Machine-learning estimates (not simulated directly).

Ba2CaO3 in Immm, #71, point defect Ca_{Ba} by ML-r2SCAN with HSE06 band edges (remark: further charges may be stable) → trap level E_t − E_v (+1/0) 0.25 eV
ZnHfTa2O8 in P2, interstitial H by ML-r2SCAN with HSE06 band edges (remark: further charges may be stable) → trap level E_t − E_v (+1/0) 4.61 eV
calcium selenide (CaSe) in Fm-3m, #225, point defect Ca_{Se} by ML-HSE06 hybrid DFT (remark: further charges may be stable) → trap level E_t − E_v (+1/0) 2.52 eV
GeIn7IrO8 in F-43m, #216, point defect Cl_{O} by ML-HSE06 hybrid DFT (remark: further charges may be stable) → trap level E_t − E_v (+1/0) 1.39 eV
cadmium sulfide (CdS) in F-43m, #216, point defect S_{Cd} by ML-r2SCAN+rVV10 with HSE06 band edges (remark: further charges may be stable) → trap level E_t − E_v (+1/0) 0.80 eV
AgAlHg2Te4 in I-42m, #121, point defect La_{Hg} by ML-r2SCAN+rVV10 with HSE06 band edges (remark: further charges may be stable) → trap level E_t − E_v (+1/0) 0.95 eV
Al4SnO7 in Pmn21, C on O's site by ML-r2SCAN with HSE06 band edges (remark: further charges may be stable) → trap level E_t − E_v (+1/0) 1.54 eV
TeSeBr8O2 in Aea2, O on Br's site by ML-HSE06 hybrid DFT (remark: further charges may be stable) → trap level E_t − E_v (+1/0) 0.63 eV